Neither calculated nor measured, every value below is a machine-learned model's estimate of what the named method would find. Some random noise has been added.

The value we adopt for the surrogate r2SCAN+rVV10 relaxed separation work (lower of the values for leaving the impurity on the film or on the substrate) of Cu(111) deposited over N at 5.3 atoms per nm² on MnP-type NiSi(011) (remark: this method has passed no lab check, and failed one on pairs that react) is 2.34 J/m².
Result for a film of Ag(001) on ZrO2(101) (tetragonal zirconia structure) with 2.9 B atoms per square nanometre at the interface (remark: not checked against measurements), surrogate r2SCAN level, relaxed film-substrate work of separation: 0.6 J/m².
Using surrogate r2SCAN+rVV10, we find that the relaxed work of separation (cost per unit area of detaching the film, with the impurity on the more favourable face) for the interface between Fe(110) and rock salt-type HfC(001) containing Cl at an areal density of 5.3 nm^-2 (remark: this method has passed no lab check, and failed one on pairs that react) is about 0.6 J/m².
Surrogate r2SCAN+rVV10 predicts the relaxed film-substrate work of separation for a layer of RuAl(110) on a substrate of Al2O3(100) (β-gallia structure) with an amount of C equivalent to 0.50 ML sandwiched between them (remark: this method failed a lab check: a work of adhesion's change between two substrates) to be 0.4 J/m2.
For a system consisting of Co(0001) on B-type pentoxide-type Ta2O5(100) with S at 2.5 atoms per nm² trapped beneath the film (remark: not checked against measurements), the surrogate r2SCAN relaxed interfacial work of separation is about 0.3 J/m2.
The surrogate r2SCAN+rVV10 value of the relaxed separation energy per unit area for Sr-ended orthorhombic perovskite-type SrZrO3(101) coated with Mo(110), with 1.2e15 Si atoms per square centimetre at the boundary (remark: this method failed a lab check: a work of adhesion's change between two substrates) is 1.23 J/m².
Surrogate r2SCAN+rVV10 predicts the work of separation for an overlayer of NiAl(110) on MoSi2(001) (molybdenum disilicide structure) with H at 4.9 atoms per nm² at the buried interface (remark: this method has passed no lab check, and failed one on pairs that react) to be 2.2 J/m².
Note that the surrogate r2SCAN+rVV10 impurity-modified work of separation for Nb(110) on ZrO2(100) (polar orthorhombic hafnia structure) with N impurities at 1.0e15 cm⁻² trapped beneath the film (remark: this method failed a lab check: a work of adhesion's change between two substrates) is 2.36 J/m².
Next is an overlayer of Rh(001) on orthorhombic perovskite-type LaScO3(100) with 4.4e14 Mn atoms per square centimetre at the buried interface (remark: this method failed a lab check: a work of adhesion's change between two substrates), where surrogate r2SCAN+rVV10 puts the impurity-modified work of separation at 2.16 J/m2.
Result for Cu(111) on SrO-ended cubic perovskite-type SrTiO3(001) with an amount of Mg equivalent to 0.47 ML where the two meet (remark: this method failed a lab check: a work of adhesion's change between two substrates), surrogate r2SCAN+rVV10 level, relaxed work of adhesion: 1.38 J/m2.
Property: relaxed adhesion energy (work per area to split the interface, minimized over which surface keeps the impurity); system: an overlayer of Mo(110) on LaScO3(100) (orthorhombic perovskite structure) with 0.17 ML of N at the buried interface (remark: not checked against measurements); surrogate r2SCAN value: 1.7 J/m².
Modelling Cr(110) on rock salt-type KCl(110) with 3/4 ML of O trapped beneath the film (remark: not checked against measurements) with surrogate r2SCAN, one finds that the relaxed work of separation is 0.20 J/m².
The surrogate r2SCAN number for the interfacial work of separation of Ag(111) on SiO2(001) (α-cristobalite structure) with Zr at 0.40 monolayer coverage trapped beneath the film (remark: not checked against measurements) is 1.5 J/m2.
Within the surrogate r2SCAN approximation, the relaxed work of adhesion for the Rh(111)/LiTaO3(10-10) (lithium niobate structure) boundary decorated with Zr impurities at 4.3e14 cm⁻² (remark: not checked against measurements) takes the value about 2.3 J/m2.
Result for the Ag(001)/TaSi2(11-21) (C40 structure) interface after the addition of H at 11.3 atoms per nm² (remark: not checked against measurements), surrogate r2SCAN level, work of separation: 1.2 J/m².
Based on surrogate r2SCAN, the interfacial work of separation (both surfaces relaxed, impurity retained by the one that binds it more strongly) for the Cr(110)/VC(001) (rock salt structure) junction incorporating 1.3e15 B atoms per square centimetre (remark: not checked against measurements) is estimated at about 2.2 J/m².
The surrogate r2SCAN functional places the relaxed work of adhesion for Re(0001) on HfO2(101) (tetragonal zirconia structure) with 6.7e14 atoms/cm² of F between them (remark: not checked against measurements) at 1.4 J/m².
Question: For Be(0001) on Ti-ended aluminium diboride-type TiB2(0001) with N at 6.3 atoms per nm² trapped beneath the film (remark: not checked against measurements), what is the work of adhesion (energy per area to part the interface into relaxed surfaces, leaving the impurity where the energy is lower) in surrogate r2SCAN? Answer: 3.42 J/m².
